Surrogate-model predictions for known or invented materials.

Formula	Space group	Method	Remark	Estimated E_g (direct) [eV]
K2O	Pnma, no. 62	ML-HSE06	-	3.39
SrMgTiRuSe2O3	R3	ML-r²SCAN	-	1.15
CrFeLaNiO6	Pc, no. 7	ML-HSE06	-	2.03
LaTeI	Pmmn	ML-r2SCAN+rVV10	-	2.24
Au2Na4SbAs	Amm2, no. 38	ML-r²SCAN	-	0.70
Sb4H3N5	P2_1/c, no. 14	ML-r2SCAN+rVV10	-	1.76
BiCeRb2Te4	P-1, no. 2	ML-r2SCAN+rVV10	-	0.98
RbKCrO4	P21/m	ML-GW (G0W0@r2SCAN)	-	6.09
SnCa2BaF8	I222, no. 23	ML-r2SCAN+U	-	4.72
TiRb2Cl5	I4mm, no. 107	ML-HSE06	-	2.96
Sc2Al3CuPo2	P-4m2, no. 115	ML-HSE06	-	0.63
(C4H6S4)(CH4SN2)	P-1, no. 2	ML-HSE06	-	3.80
ErGdO4	P-1, no. 2	ML-HSE06	4f levels left out	5.56
C4H5ON2I	P-1	ML-r2SCAN+rVV10	-	3.27
Hf2CdSrO6	Pmc2_1, no. 26	ML-r²SCAN	-	3.90
SrRbF3	R3c, no. 161	ML-HSE06	-	8.25
BiTmS3	R3m, no. 160	ML-r2SCAN+U+rVV10	4f levels left out	1.93
TaNdLa2O7	Imma, no. 74	ML-HSE06	4f levels left out	5.05
Rb2AgSbS4	P21/c	ML-r2SCAN+rVV10	-	1.81
MgSiAuS4	Pc, no. 7	ML-r²SCAN	-	0.51
Na3Li4Ag2As3	Cc	ML-HSE06	-	0.84
SnAg2BaSe3S	P1, no. 1	ML-r2SCAN+rVV10	-	0.85
Ti2TaGd2SbO12	R3, no. 146	ML-r2SCAN+U	-	3.58
Pd2AlLuCs4F14	P4/mmm, no. 123	ML-r²SCAN	-	1.84
Ru2Gd2O7	C222_1, no. 20	ML-HSE06	-	1.53
KRb3Au6S5	P31m	ML-HSE06	-	3.12
BiGaHf2Ti4O16	P-1	ML-HSE06	-	3.15
Be2I3F	Cm, no. 8	ML-r2SCAN+rVV10	-	4.63
VMg2LaN4	P3_121, no. 152	ML-HSE06	-	3.41
Li2InVF6	P1	ML-r2SCAN+U	-	1.75
CuB2O4	Pmmn	ML-r2SCAN+U	-	2.39
Ni5Al2Cs2Sb12O	Fdd2, no. 43	ML-r2SCAN+U+rVV10	-	0.55